Estimated by a model fitted to DFT

| Compound | Theory | Remark | Ideal work of separation [J/m^2] |
|---|---|---|---|
| Fm-3m NdSe(100) on Fd-3m ZnAl2O4(100) | ML-estimated r²SCAN+rVV10 | this method failed a lab check: work of separation | 2.51 |
| C2/c Ta2O5(100) on R-3c CaCO3(10-11) | ML-estimated r²SCAN+rVV10 | - | 1.13 |
| cubic CsBr (110) on top of cubic Cu3VS4 (110) | ML-estimated r²SCAN+rVV10 | - | 0.62 |
| tetragonal MoSi2 (001) on top of tetragonal K2MgH4 (001) | ML-estimated r²SCAN+rVV10 | this method failed a lab check: work of separation | 0.63 |